Surrogate-model predictions

According to surrogate HSE06, the Cd_Al substitutional defect as a nearest neighbour of Li at a site normally held by Al in α-Al2O3 in R-3c has a E_B (neutral) of 0.78 eV.

At the ML-predicted HSE06 level, the N_i defect next to the Mg-on-Si substitution in 4H-SiC in P63mc shows a binding energy of the pair in charge state -2 of 0.53 eV.

According to ML-HSE06, Ge on Zr's site next to W on Zr's site in monoclinic ZrO2 has a binding energy (positive if they attract) (Fermi level at mid-gap) of 0.47 eV.

At the ML-HSE06 level, the In_Zr-N_O complex in HfZrO4 in Pc (an ordered alloy) shows a neutral-state association energy of 1.67 eV.